Estimated by a model fitted to DFT

Crystal; Space group; System; Method; Result
rock salt magnesium monoxide; -; Fe_i–Hf_Mg; ML-HSE; pairing energy (positive means attraction) for Hf_Mg[0] + Fe_i[0] + e⁻ ⇌ (Hf_Mg–Fe_i)[−1] 0.78 eV
diamond cubic elemental silicon; Fd-3m, cubic; Co_i–C_i; ML-predicted HSE; pairing energy (positive means attraction) for C_i[−1] + Co_i[+1] ⇌ (C_i–Co_i)[0] 1.48 eV